Estimated by a model fitted to DFT

{"formula": "Ru (101̄0) deposited on NaInS₂ (101̄4)", "xc": "surrogate r2SCAN+rVV10", "remark": "this method failed a lab check: work of separation", "work of separation W_sep [J/m2]": 1.91}